Surrogate-model predictions

hexagonal Er (0001) covered by hexagonal CoSn (10-10) / ML-predicted r2SCAN+rVV10 / work of separation 3.37 J/m²
cubic Co3O4 (100) covered by tetragonal FePt (100) / ML-predicted r2SCAN+rVV10 (remark: this method failed a lab check: work of separation) / work of separation 2.96 J/m²